Estimated by a model fitted to DFT

| Formula | Functional | Work of interfacial separation [J/m²] |
|---|---|---|
| P6/mmm YSi2(10-11) on Fm-3m ThP(100) | ML-r2SCAN+rVV10 | 1.2 |
| TiSi<sub>2</sub>(111) (Fddd) deposited on hexagonal MgB<sub>2</sub>(10-11) | ML-r2SCAN+rVV10 | 2.1 |
| rhombohedral Y<sub>2</sub>C(0001) deposited on B<sub>27</sub>-TiB(001) | ML-r2SCAN+rVV10 | 3.1 |
| cubic LaN(100) deposited on PbFCl-type NdOCl(001) | ML-r2SCAN+rVV10 | 0.4 |